Estimates from a network trained on simulations (not first-principles results).

With ML-r2SCAN meta-GGA, we obtain for Br dissolved in Pd at 600 K a Gibbs energy of GB segregation of -0.77 eV.
Calculations on S dissolved in Cu at 600 K with ML-r2SCAN meta-GGA yield a Gibbs energy of GB segregation of -0.98 eV.
With ML-r2SCAN meta-GGA, we obtain for Al dissolved in Mo at 550 K a Gibbs energy of GB segregation of -0.24 eV.
With ML-r2SCAN meta-GGA, we obtain for Sc dissolved in Ti at 400 K a Gibbs energy of GB segregation of -0.12 eV.